At the ML-r2SCAN+rVV10 level, melt-quenched amorphous SiBLiHfOx (Si:B:Li:Hf = 40:38:12:10) (remark: a learned potential made the glass) shows a mass density ρm of 2.85 g/cm3.

At the ML-HSE06 level, BaSrIr2 (Amm2) shows an estimated bandgap of 0.00 eV.

At the ML-r2SCAN with HSE06's shift level, melt-quenched amorphous P–Se–S (6 at.% P, 6 at.% Se and 88 at.% S) (remark: a learned potential made the glass; this method failed a lab check) shows an estimated Tauc band gap of 2.41 eV.

According to ML-r²SCAN, the (101) surface of NaAuO (I4/mmm) has an E_vac − E_VBM of 3.81 eV.

At the ML-r2SCAN+rVV10 level, Ca3 Sb8 Sc4 Sr1 (Pmmm) shows a K0 of 54 GPa.

At the ML-r2SCAN+rVV10 level, Ge1 In2 Se1 (I-42d) (remark: without LO-TO splitting) shows a top zone-centre optical mode of 242 1/cm.

At the ML-r2SCAN+rVV10 level, amorphous In45Ge36Ag11Si8 oxide (remark: a learned potential made the glass) shows a mass density ρm of 5.69 g/cm3.

According to ML-r2SCAN+U, with HSE06's ε∞, F1 Mn1 O4 Rb2 (P21/m) has a low-frequency dielectric constant of 5.89.

According to ML-r²SCAN, Al4 Ir1 La2 Mg1 (Amm2) has a formation energy from the elements of -0.60 eV per atom.

At the ML-r²SCAN level, Ag1 K1 Te3 Zr1 (P21/m) shows a G-modulus of 13.0 GPa.

According to ML-r2SCAN+rVV10 with HSE06 band edges, ThO2(111) covered by Pb(111) has a φBn of 2.51 eV.

At the ML-r2SCAN+rVV10 with HSE06 band edges level, the bixbyite Dy2O3(110)/monoclinic Ga2O3(100) heterojunction (remark: 4f levels left out) shows a valence band offset ΔEv (positive if lower in Ga2O3) of 0.60 eV.